Estimates for ideal, clean interfaces

ML-estimated r2SCAN+rVV10 run on fcc cobalt (111)/tungsten diphosphide (010) finished: work of separation = 2.78 J m⁻²
ML-estimated r2SCAN+rVV10 run on rubidium calcium fluoride (100)/sodium bromide (100) finished: work of separation = 0.38 J m⁻²
ML-estimated r2SCAN+rVV10 run on CuPd (110) deposited on scandium diboride (10−11) (remark: this method has passed no lab check, and failed one on pairs that react) finished: work of separation = 3.44 J m⁻²
ML-estimated r2SCAN+rVV10 run on aluminum nitride (11-20)/Ca3Ti2O7 (110) finished: work of separation = 2.16 J m⁻²
ML-estimated r2SCAN+rVV10 run on uranium trioxide (100)/cubic carbon (100) finished: work of separation = 2.64 J m⁻²
ML-estimated r2SCAN+rVV10 run on Ta4AlC3 (0001)/BaCu2S2 (100) (remark: this method failed a lab check: work of separation) finished: work of separation = 3.16 J m⁻²
ML-estimated r2SCAN+rVV10 run on aluminum (111) deposited on strontium stannate (001) (remark: this method failed a lab check: a work of adhesion's change between two substrates) finished: work of separation = 2.23 J m⁻²
ML-estimated r2SCAN+rVV10 run on titanium monoselenide (10-10)/lithium antimonide (110) (remark: this method failed a lab check: work of separation) finished: work of separation = 1.08 J m⁻²
ML-estimated r2SCAN+rVV10 run on V3Sn (110)/silver (111) finished: work of separation = 2.83 J m⁻²
ML-estimated r2SCAN+rVV10 run on ruthenium (10-11)/Sr3SnO (100) finished: work of separation = 2.42 J m⁻²
ML-estimated r2SCAN+rVV10 run on SrMg (100)/rhombohedral molybdenum disulfide (0001) (remark: this method failed a lab check: work of separation) finished: work of separation = 1.21 J m⁻²
ML-estimated r2SCAN+rVV10 run on P4/nmm BiOBr(001) on Fm-3m Li2S(110) finished: work of separation = 0.31 J m⁻²